According to ML-r2SCAN+rVV10 with HSE06 band edges, Te incorporated on the Br sublattice in BrPrS (space group P4/nmm, tetragonal) (remark: further charges may be stable; 4f levels left out) has a (0/-) defect level above the top of the valence band of 1.0 eV.
At the ML-DFT (r2SCAN) level, the (010) Ba4Mg3Zn2 surface (space group Cm, monoclinic) shows a WF of 2.6 eV.
At the ML-r2SCAN with hybrid band edges level, a-Ga0.7Nd0.3O1.5/4H-SiC (remark: a learned potential made the glass; this method failed a lab check; 4f levels left out) shows a ΔEc (Ga0.7Nd0.3O1.5 relative to 4H-SiC) of -0.4 eV.
According to ML-DFT (r2SCAN), Cs7F32In8K (space group Pnma, orthorhombic) has an ε_inf of 2.2.
According to ML-DFT (r2SCAN), amorphous Ta41Ga39Zr20 oxynitride with 23% N (remark: a learned potential made the glass) has an estimated Eg (with band tails) of 2.8 eV.
At the ML-HSE06 with spin-orbit coupling level, La3N2Pr3Sb2 (space group P4/mbm, tetragonal) (remark: 4f levels left out) shows an estimated band gap of 0.0 eV.
At the ML-r2SCAN with HSE06's shift level, a-Zr–Sr–Mg–O–N (21 at.% Zr, 11.5 at.% Sr, 8.6 at.% Mg, 52.4 at.% O and 6.5 at.% N) (remark: a learned potential made the glass; this method failed a lab check) shows an estimated Tauc bandgap Eg of 4.1 eV.
According to ML-r2SCAN+rVV10, In3Lu10Sb3 (space group P3m1, trigonal) has a bulk modulus B0 of 69 GPa.
At the ML-r2SCAN+U and HSE06 level, CaCuO12P4 (space group C2/c, monoclinic) shows an ε_inf of 2.5.
According to ML-r2SCAN+rVV10, a bilayer of SeH (remark: this method failed a lab check) has a work of separation W_sep of 0.27 J/m2.
According to ML-DFT (r2SCAN), a dilute Ga solute in W (space group Im-3m) has an impurity solution energy relative to its pure element of 0.7 eV.
At the ML-DFT (r2SCAN) level, O8Sb2SrTh (space group C2/c, monoclinic) shows a static dielectric constant κ of 14.
According to ML-r2SCAN+rVV10, the CuInO2(11-20) (R-3m)/CuGaS2(101) (I-42d) interface (remark: this method failed a lab check) has a W_sep of 1.1 J/m2.
According to ML-hybrid DFT (HSE06), K4Hf3W5Cl10O13 (space group Fmm2) has an ε_inf of 3.7.
According to ML-r2SCAN, quasi-harmonic to first order, La3RuSr (space group Cmmm, orthorhombic) has an αV/3 at 300 K (r2SCAN) of 11 ppm/K.
According to ML-DFT (r2SCAN), O12Tm6U (space group R-3, rhombohedral) (remark: without LO-TO splitting) has an ω_max(Γ) of 738 cm^-1.
At the ML-hybrid DFT (HSE06) level, N on S's site in SrSn3S4 (space group Pm) (remark: further charges may be stable) shows a (0/-) defect level above the top of the valence band of 0.0 eV.
According to ML-r2SCAN+rVV10 with HSE06 band edges, monolayer PdS2 on Mg(10-10) (remark: this method failed a lab check) has an electron injection barrier of 0.6 eV.
According to ML-r2SCAN+rVV10 with HSE06 band edges, NaInS2(10-14) (R-3m) grown on SrZrO3(100) (Pm-3m) has a ΔEv (NaInS2 relative to SrZrO3) of 0.8 eV.
According to ML-r2SCAN+rVV10, the Sb(0001) (R-3m)/CdS(11-20) (P63mc) interface (remark: this method failed a lab check) has a W_sep of 0.3 J/m2.
At the ML-hybrid DFT (HSE06) level, AgCl8Mn3 (space group C2/m, monoclinic) shows an estimated band gap of 0.0 eV.
According to ML-DFT (r2SCAN), the (111) spinel CdDy2S4 surface (remark: 4f levels left out) has an ionisation energy of 4.9 eV.
According to ML-r2SCAN+rVV10 with HSE06 band edges, P4/mmm FePd(001) on Fm-3m Mg2Si(110) (remark: this method failed a lab check) has an electron injection barrier of 0.1 eV.
At the ML model of a dielectric-dependent hybrid + SOC level, NaTaO3/Sr0.5Pb0.5TiO3 grown on LSAT(001) (remark: this method failed a lab check) shows a ΔEv (NaTaO3 relative to Sr0.5Pb0.5TiO3) of -1.6 eV.